ZnLaMgNbO₆ in F4̄3m by ML-r²SCAN shifted to the HSE06 gap → refractive index at long wavelengths 2.12
KB₇O₁₀(OH)₂ in C2/c by ML-r²SCAN shifted to the HSE06 gap → refractive index at long wavelengths 1.517
C₈H₂₀F₂N₂O₃Pt in P1̄ by ML-r²SCAN+rVV10 shifted to the HSE06 gap → refractive index at long wavelengths 1.64
Na₇O₂Cl₃ in I4/mmm by ML-r²SCAN shifted to the HSE06 gap → refractive index at long wavelengths 1.575
Y3Ag4BSe8 in R-3m by ML-r²SCAN shifted to the HSE06 gap → refractive index at long wavelengths 2.82
La₃NbO₄S₃ in Pna2₁ by ML-r²SCAN shifted to the HSE06 gap → refractive index at long wavelengths 2.36
BaSrCeTiN₄ in P2/m by ML-r²SCAN shifted to the HSE06 gap → refractive index at long wavelengths 2.63
CsLiTlF₅ in C2/c by ML-r²SCAN shifted to the HSE06 gap → refractive index at long wavelengths 1.503